Estimates, from a fitted model

# ML-estimated volume per atom [Å³/atom]; ML-estimated highest phonon frequency [cm⁻¹]; ML-estimated ΔH_f [eV/at.]
GdSiAu | 20.4, 295, -0.83
BaMg0.1Mn0.9Sb2 | 31.2, 209, -0.74
BaMnGa$_{2}$O$_{5}$ | 13.81, 806, -2.43
K$_{2}$WS$_{4}$ | 28.1, 494, -1.05
AlZn2FO7 | 12.09, 1050, -1.68
FeGe$_{2}$MnO$_{6}$ | 11.65, 818, -1.89
K$_{5}$NaCdSi$_{2}$O$_{8}$ | 15.84, 938, -2.36
K$_{2}$Al$_{2}$As$_{3}$ | 26.5, 409, -0.70
AsNbAg$_{2}$O$_{2}$F$_{6}$ (#118) | 14.62, 937, -2.09
Mn3Zn2Zr3O12 | 11.59, 734, -2.79
H$_{12}$PtPbN$_{4}$Cl$_{6}$ | 13.62, 2716, -0.55
CsFe3H6S2O14 | 11.02, 2561, -1.51
TaNaKGdO$_{5}$ (#129) | 14.89, 803, -3.01
SrMgCuAs$_{2}$ | 21.7, 274, -0.81
LiCdSb | 24.1, 231, -0.44
Gd$_{5}$B$_{2}$Ir$_{2}$Cl$_{3}$O$_{13}$ | 13.86, 1103, -2.74